# Output of a DFT surrogate for materials that may not exist (not simulated directly)

Calculations on the junction between In0.375Ga0.625As0.25Sb0.75 and AlGaSb (Al content 18.75%), (001) orientation, at the in-plane lattice constant of GaSb with ML-HSE06+SOC (remark: this method failed a lab check) yield a ΔE_v (first layer relative to the second layer) of 0.03 eV.